Machine-learning estimates, not calculations

When Ca on Al's site next to La on Al's site in wurtzite AlN in P63mc is calculated with surrogate HSE06, the binding energy (positive if they attract) (Ca_Al(0) + La_Al(+1) → Ca_Al–La_Al(+1)) is 0.31 eV.